Estimated by a model fitted to DFT

According to ML-estimated r2SCAN+rVV10, a cubic Pd(111)/cubic BaS(100) junction (remark: this method failed a lab check: work of separation) has an ideal work of separation of 1.39 J/m2.